Surrogate-model predictions

crystal & system & method & result \\
\hline
Al2O3 & +3 state of interstitially diffusing Nb, θ-phase & surrogate HSE06 & diffusion barrier 1.7 eV \\
litharge-type SnO & Si interstitial with charge 0 & ML-estimated HSE06 & kinetic barrier to long-range diffusion 0.92 eV \\